{"formula": "Cu3Au on amorphous HfO2", "xc": "ML-r2SCAN", "remark": "a learned potential made the glass; this method failed a lab check", "effective work function [eV]": 4.22}
{"formula": "crystalline MoOs/HfO2 interface", "xc": "ML-r2SCAN", "remark": "a learned potential made the glass; this method failed a lab check", "effective work function [eV]": 4.27}
{"formula": "Pt3Au/HfO2 interface", "xc": "ML-r2SCAN", "remark": "a learned potential made the glass; this method failed a lab check", "effective work function [eV]": 5.08}
{"formula": "FeCo on amorphous ZrO2", "xc": "ML-r2SCAN", "remark": "a learned potential made the glass; this method failed a lab check", "effective work function [eV]": 4.30}
{"formula": "Sr3Ta/Al2O3 interface", "xc": "ML-r2SCAN", "remark": "a learned potential made the glass; this method failed a lab check", "effective work function [eV]": 3.27}
{"formula": "crystalline RuV/Al2O3 interface", "xc": "ML-r2SCAN", "remark": "a learned potential made the glass; this method failed a lab check", "effective work function [eV]": 4.37}
{"formula": "SbSr/HfO2 interface, with 7 O/nm² at the interface", "xc": "ML-r2SCAN", "remark": "a learned potential made the glass; this method failed a lab check", "effective work function [eV]": 4.16}
{"formula": "largely disordered RuSc on amorphous Al2O3", "xc": "ML-r2SCAN", "remark": "a learned potential made the glass; this method failed a lab check", "effective work function [eV]": 3.56}
{"formula": "Hf3Cr/SiO2 interface", "xc": "ML-r2SCAN", "remark": "a learned potential made the glass; this method failed a lab check", "effective work function [eV]": 3.64}
{"formula": "crystalline Ti3Pt/HfO2 interface", "xc": "ML-r2SCAN", "remark": "a learned potential made the glass; this method failed a lab check", "effective work function [eV]": 3.71}
{"formula": "Ru3Ba/HfO2 interface, with 2 O/nm² at the interface", "xc": "ML-r2SCAN", "remark": "a learned potential made the glass; this method failed a lab check", "effective work function [eV]": 3.47}
{"formula": "largely disordered LaNi on amorphous HfO2", "xc": "ML-r2SCAN", "remark": "a learned potential made the glass; this method failed a lab check", "effective work function [eV]": 3.38}